ML-r²SCAN+rVV10 predicts that Co$_3$MnSe$_4$ [I$\bar{4}$2m, no. 121] (temperature: 300) has a mean lattice thermal conductivity with one isotope of each element at 300 K by the Boltzmann equation in r2SCAN of 10.2 W/(m K). ML-r²SCAN+rVV10 gives NaLi$_3$Tl$_{12}$Se$_{16}$ [Pn$\bar{3}$m, no. 224] an energy of formation of -0.51 eV per atom. ML-HSE predicts that BaBi$_6$O$_4$(AsO$_4$)$_4$ [P$\bar{1}$, no. 2] has a predicted band gap of 4.77 eV. ML-r²SCAN+U+rVV10 gives Rb7Mn2I11 [C2/c] a mean electron mass of 1.23 electron masses. ML-r²SCAN predicts that a RbUO$_3$Cl(100) slab [P2$_1$/m, no. 11] (from the bulk band edges) has an ionization potential of 6.13 eV. ML-r²SCAN+rVV10 predicts that LiYBeTe$_3$ [Cmcm, no. 63] has a bulk modulus of 29.8 GPa. ML-r²SCAN gives ZnAuF$_5$ [P$\bar{1}$, no. 2] a predicted band gap of 2.15 eV. ML-r²SCAN gives a MgSiO$_3$(001) slab [P$\bar{1}$, no. 2] an ionization potential of 7.22 eV.